Q: What does ML-r2SCAN give for the Mo$_{3}$Si/diamond(111) metal-semiconductor junction?
A: The interface energy is 3.69 J/m².

Q: What does ML-r2SCAN+rVV10 give for melt-quenched amorphous indium-tin-silicon (30 at.% In, 12 at.% Sn and 58 at.% Si) (remark: a learned potential made the glass)?
A: The Young's modulus is 70 GPa.

Q: What does ML-r2SCAN give for Be$_{3}$Zn$_{2}$Pt$_{10}$S$_{15}$ (No. 119)?
A: The predicted band gap is 0.83 eV.

Task: estimate the ML-r2SCAN with HSE06 band edges result for the Ta$_{5}$B$_{6}$/AlP(001) metal-semiconductor junction (remark: this method failed a lab check).
Answer: electron barrier 0.67 eV

Task: estimate the ML-r2SCAN with HSE06's shift result for melt-quenched amorphous Ta$_{17.5}$Ti$_{9}$In$_{4.7}$O$_{68.8}$ (remark: a learned potential made the glass; this method failed a lab check).
Answer: predicted Tauc gap 4.30 eV

Q: What does ML-r2SCAN give for Zr$_{2}$BeCo$_{3}$N$_{5}$ (No. 121)?
A: The bulk modulus is 199 GPa.

Q: What does ML-r2SCAN give for Sc$_{8}$SnSe$_{4}$S$_{3}$ (No. 166)?
A: The predicted band gap is 0.00 eV.

Task: estimate the ML-r2SCAN result for melt-quenched amorphous Si$_{15.1}$Mg$_{14.4}$P$_{7.4}$O$_{63.1}$ (remark: a learned potential made the glass).
Answer: static dielectric constant 5.89

Task: estimate the ML-r2SCAN result for melt-quenched amorphous Al$_{16}$Hf$_{15.6}$Mg$_{6.5}$O$_{61.8}$ (remark: a learned potential made the glass).
Answer: static dielectric constant 13.5

Task: estimate the ML-r2SCAN result for TiPdGe on InAlP2(110).
Answer: interface energy 0.71 J/m²

Q: What does ML-r2SCAN+rVV10 give for BaSi$_{2}$Se$_{6}$ (No. 64)?
A: The bulk modulus is 27.7 GPa.

Task: estimate the ML-r2SCAN on a learned potential's paths result for $\mathrm{Ni_{i}}$ migration in SiNi$_{8}$Ge$_{7}$N$_{16}$ (No. 8) (ion charge: 2, path: the easiest).
Answer: migration barrier 0.95 eV